According to ML-r2SCAN, WSb2O6 [P-1] (at 300 K) has a lattice thermal conductivity κl in the absence of isotopic disorder of 2.8 W/(m·K).

At the ML-r2SCAN+rVV10 level, H₆Na₂O₆Ti [P3̄, #147] (at 300 K) shows a lattice thermal conductivity κl in the absence of isotopic disorder of 2.6 W/(m·K).

According to ML-r2SCAN, FMgPSr [P4/nmm, #129] (at 300 K) has a lattice thermal conductivity κl in the absence of isotopic disorder of 6 W/(m·K).

According to ML-r2SCAN+rVV10, F₁₃I₃RbSc₂Y₃ [P4̄2m, #111] has an isotopically pure average lattice thermal conductivity at 300 K (r2SCAN, BTE) of 1.4 W/(m·K).

According to ML-r2SCAN, Ba2Sr3La3HgBi3O18 [Pm] (at 300 K) has a lattice thermal conductivity κl in the absence of isotopic disorder of 1.4 W/(m·K).

At the ML-r2SCAN level, CaMgN₄Si₂ [I4̄, #82] (at 300 K) shows a lattice thermal conductivity κl in the absence of isotopic disorder of 13 W/(m·K).

According to ML-r2SCAN+rVV10, silicon diarsenide (SiAs₂) [P1̄, #2] (at 300 K) has a lattice thermal conductivity κl in the absence of isotopic disorder of 13 W/(m·K).

At the ML-r2SCAN level, Cu2GaAlO4 [P-3m1] shows an isotopically pure average lattice thermal conductivity at 300 K (r2SCAN, BTE) of 38 W/(m·K).